Estimates for ideal, clean interfaces

[estimated r2SCAN+rVV10] orthorhombic Cu2GeTe3(121) on a tetragonal MgF2(110) substrate (remark: this method failed a lab check: work of separation): work of interfacial separation = 0.24 J/m^2